ML-r2SCAN predicts that amorphous Co₀.₇₆Si₀.₁₅B₀.₀₉ (remark: a learned potential made the glass) has a per-atom formation energy of -0.04 eV/atom.
ML-r2SCAN predicts that amorphous Ta₀.₈₁B₀.₁₃Ca₀.₀₆ (remark: a learned potential made the glass) has a per-atom formation energy of 0.13 eV/atom.
ML-r2SCAN+rVV10 predicts that amorphous B29H36N25C10 at 2.038 g/cm³ (remark: a learned potential made the glass) has a per-atom formation energy of -0.46 eV/atom.
ML-r2SCAN+rVV10 predicts that amorphous Zr75Ni25 oxynitride with 5% N (remark: a learned potential made the glass) has a per-atom formation energy of -3.22 eV/atom.
ML-r2SCAN+rVV10 predicts that amorphous silicon aluminum hafnium oxynitride (Al/(Si+Al+Hf) = 0.15, Hf/(Si+Al+Hf) = 0.15, N/(N+O) = 0.14) (remark: a learned potential made the glass) has a per-atom formation energy of -2.78 eV/atom.
ML-r2SCAN+rVV10 predicts that amorphous In₀.₃₈Zn₀.₃₈Ga₀.₁₃Zr₀.₁₁O₁.₃₆ (remark: a learned potential made the glass) has a per-atom formation energy of -1.98 eV/atom.
ML-r2SCAN+rVV10 predicts that amorphous Ca69Si31 oxynitride with 14% N (remark: a learned potential made the glass) has a per-atom formation energy of -2.96 eV/atom.
ML-r2SCAN+rVV10 gives amorphous silicon tantalum oxynitride (Ta/(Si+Ta) = 0.5, N/(N+O) = 0.1) (remark: a learned potential made the glass) a per-atom formation energy of -2.77 eV/atom.